{"compound": "Al0.125Ga0.875As0.875Sb0.125/AlAs0.6875P0.3125 on GaAs(001)", "method": "ML-HSE06 + spin-orbit coupling", "remark": "this method failed a lab check", "hole barrier from Al0.125Ga0.875As0.875Sb0.125 into AlAs0.6875P0.3125 [eV]": 0.85}
{"compound": "interface of GaAs with Al0.625Ga0.375As0.8125P0.1875, pseudomorphic on GaAs(001)", "method": "ML-HSE06 + spin-orbit coupling", "remark": "this method failed a lab check", "hole barrier from GaAs into Al0.625Ga0.375As0.8125P0.1875 [eV]": 0.43}
{"compound": "Zn0.5Cd0.5Se/In0.875Al0.125As0.9375P0.0625 on GaSb(001)", "method": "ML-HSE06 + spin-orbit coupling", "remark": "this method failed a lab check", "hole barrier from Zn0.5Cd0.5Se into In0.875Al0.125As0.9375P0.0625 [eV]": -0.64}
{"compound": "In0.25Ga0.75N/In0.0625Al0.1875Ga0.75N on Al0.6875Ga0.3125N(10−10)", "method": "ML-HSE06 + spin-orbit coupling", "remark": "this method failed a lab check", "hole barrier from In0.25Ga0.75N into In0.0625Al0.1875Ga0.75N [eV]": 0.36}
{"compound": "ZnS/In0.75Ga0.25As0.5P0.5 on InP(001)", "method": "ML-HSE06 + spin-orbit coupling", "remark": "this method failed a lab check", "hole barrier from ZnS into In0.75Ga0.25As0.5P0.5 [eV]": -0.82}
{"compound": "interface of AlPSb (56.25% Sb) with GaAsSb (43.75% Sb), pseudomorphic on Ge(110)", "method": "ML-HSE06 + spin-orbit coupling", "remark": "this method failed a lab check", "hole barrier from AlP0.4375Sb0.5625 into GaAs0.5625Sb0.4375 [eV]": -0.47}
{"compound": "Ge0.875Sn0.125/Si0.5Ge0.5 on Si0.25W0.75(110)", "method": "ML-HSE06 + spin-orbit coupling", "remark": "this method failed a lab check", "hole barrier from Ge0.875Sn0.125 into Si0.5Ge0.5 [eV]": 0.63}
{"compound": "interface of CdMgTe (93.75% Cd) with ZnCdTe (81.25% Zn), pseudomorphic on CdTe(001)", "method": "ML-HSE06 + spin-orbit coupling", "remark": "this method failed a lab check", "hole barrier from Cd0.9375Mg0.0625Te into Zn0.8125Cd0.1875Te [eV]": -0.22}
{"compound": "interface of AlGaAs (87.5% Al) with Hg0.5Cd0.375Mg0.125S0.5625Te0.4375, pseudomorphic on In0.25Al0.75As(110)", "method": "ML-HSE06 + spin-orbit coupling", "remark": "this method failed a lab check", "hole barrier from Al0.875Ga0.125As into Hg0.5Cd0.375Mg0.125S0.5625Te0.4375 [eV]": -0.30}
{"compound": "interface of InGaAs (50% In) with Al0.5Ga0.5As0.25Sb0.75, pseudomorphic on InP(001)", "method": "ML-HSE06 + spin-orbit coupling", "remark": "this method failed a lab check", "hole barrier from In0.5Ga0.5As into Al0.5Ga0.5As0.25Sb0.75 [eV]": -0.43}
{"compound": "interface of Al0.9375Ga0.0625As0.3125P0.6875 with GaAs, pseudomorphic on GaAs(001)", "method": "ML-HSE06 + spin-orbit coupling", "remark": "this method failed a lab check", "hole barrier from Al0.9375Ga0.0625As0.3125P0.6875 into GaAs [eV]": -0.76}
{"compound": "GaAs0.375P0.5Sb0.125/In0.375Al0.3125Ga0.3125As on Ge0.875Sn0.125(001)", "method": "ML-HSE06 + spin-orbit coupling", "remark": "this method failed a lab check", "hole barrier from GaAs0.375P0.5Sb0.125 into In0.375Al0.3125Ga0.3125As [eV]": 0.26}
{"compound": "Al0.5Ga0.5P/Al0.375Ga0.625P on In0.125Ga0.875P(001)", "method": "ML-HSE06 + spin-orbit coupling", "remark": "this method failed a lab check", "hole barrier from Al0.5Ga0.5P into Al0.375Ga0.625P [eV]": -0.08}
{"compound": "interface of In0.125Al0.25Ga0.625Sb with InAlAs (68.75% In), pseudomorphic on InP(001)", "method": "ML-HSE06 + spin-orbit coupling", "remark": "this method failed a lab check", "hole barrier from In0.125Al0.25Ga0.625Sb into In0.6875Al0.3125As [eV]": 0.94}
{"compound": "interface of GaP with GaAsSb (37.5% Sb), pseudomorphic on GaAs(001)", "method": "ML-HSE06 + spin-orbit coupling", "remark": "this method failed a lab check", "hole barrier from GaP into GaAs0.625Sb0.375 [eV]": -0.83}
{"compound": "interface of In0.4375Al0.5625As0.5Sb0.5 with In0.5625Ga0.4375As0.625Sb0.375, pseudomorphic on InAs(001)", "method": "ML-HSE06 + spin-orbit coupling", "remark": "this method failed a lab check", "hole barrier from In0.4375Al0.5625As0.5Sb0.5 into In0.5625Ga0.4375As0.625Sb0.375 [eV]": -0.22}